compound  theory  valence offset (film less substrate) [eV]
F-43m HfPdSn(100) on P63/mmc BN(0001)  ML-r2SCAN+rVV10 with HSE06 band edges  3.0
C2/m As2Te3(100) on P63/mmc AgCoO2(0001)  ML-r2SCAN+rVV10 with HSE06 band edges  0.7
K2Pt(110)/SiC(110) [F-43m]  ML-r2SCAN+rVV10 with HSE06 band edges  0.0
HfPdSn(100)/KLaO2(0001)  ML-r2SCAN+rVV10 with HSE06 band edges  0.2